Co<sub>3</sub>In<sub>3</sub>P<sub>4</sub> in Fm-3m, cubic
functional: ML-HSE06 hybrid DFT
estimated band gap: 0.00 eV

HgMg<sub>2</sub>Se<sub>3</sub> in Cc, monoclinic
functional: ML-G0W0 with spin-orbit coupling
estimated band gap: 2.54 eV

Ba<sub>4</sub>Ta<sub>3</sub>VO<sub>12</sub> in P2<sub>1</sub>/m, monoclinic
functional: ML-HSE06 hybrid DFT
estimated band gap: 0.13 eV

CaYAlO4 in Aem2
functional: ML-HSE06 hybrid DFT
estimated band gap: 5.45 eV

Ca<sub>3</sub>Al<sub>2</sub>P<sub>4</sub> in C2/c, monoclinic
functional: ML-HSE06 hybrid DFT
estimated band gap: 1.91 eV

CoCrSe<sub>3</sub> in Cmc2<sub>1</sub>, orthorhombic
functional: ML-HSE06 hybrid DFT
estimated band gap: 0.00 eV

NaCaLa(O2)F4 in Cm
functional: ML-HSE06 hybrid DFT
estimated band gap: 5.72 eV

MgTeS<sub>2</sub> in Amm2, orthorhombic
functional: ML-HSE06 hybrid DFT
estimated band gap: 0.19 eV

C18H13NAs4 in P-1
functional: ML-HSE06 hybrid DFT
estimated band gap: 2.93 eV

In<sub>2</sub>MnSnO<sub>6</sub> in R3, rhombohedral
functional: ML-G0W0 with spin-orbit coupling
estimated band gap: 1.89 eV

Ca<sub>4</sub>Bi<sub>3</sub>F<sub>17</sub> in R-3, rhombohedral
functional: ML-HSE06 hybrid DFT
estimated band gap: 6.51 eV

Ca<sub>2</sub>NI in R-3m, rhombohedral
functional: ML-HSE06 hybrid DFT
estimated band gap: 3.16 eV

Ni<sub>3</sub>GeSb<sub>3</sub>Au<sub>3</sub>S<sub>14</sub> in I4/mmm, tetragonal
functional: ML-HSE06 hybrid DFT
estimated band gap: 0.56 eV

Sb<sub>2</sub>Mn<sub>2</sub>Be<sub>2</sub>As<sub>2</sub>Te<sub>3</sub> in I-4m2, tetragonal
functional: ML-HSE06 hybrid DFT
estimated band gap: 0.58 eV

SrGaSiH in R3m, rhombohedral
functional: ML-HSE06+D3
estimated band gap: 1.10 eV

Ti<sub>2</sub>CrPd<sub>4</sub>S<sub>2</sub>N<sub>6</sub> in P3m1, trigonal
functional: ML-HSE06 hybrid DFT
estimated band gap: 0.00 eV

Cs<sub>4</sub>HgP<sub>2</sub> in I4/mmm, tetragonal
functional: ML-G0W0 with spin-orbit coupling
estimated band gap: 1.69 eV

KNa<sub>7</sub>Mg<sub>8</sub>Ni<sub>3</sub>H<sub>24</sub> in R32, rhombohedral
functional: ML-DD-r²SCANH with spin-orbit coupling
estimated band gap: 2.97 eV

GaO<sub>2</sub> in Ccce, orthorhombic
functional: ML-HSE06 hybrid DFT
estimated band gap: 3.35 eV

Ni3Ga2GeO8 in P213
functional: ML-HSE06 hybrid DFT
estimated band gap: 3.70 eV

YTi<sub>4</sub>N<sub>6</sub> in C2, monoclinic
functional: ML-HSE06 hybrid DFT
estimated band gap: 0.08 eV

NaRb<sub>3</sub>Te<sub>2</sub> in C2/m, monoclinic
functional: ML-HSE06 hybrid DFT
estimated band gap: 2.69 eV

SrCaPbBr<sub>6</sub> in P4<sub>2</sub>nm, tetragonal
functional: ML-HSE06 hybrid DFT
estimated band gap: 4.78 eV

Zr<sub>6</sub>In<sub>5</sub>Al in Fd-3m, cubic
functional: ML-HSE06 hybrid DFT
estimated band gap: 0.00 eV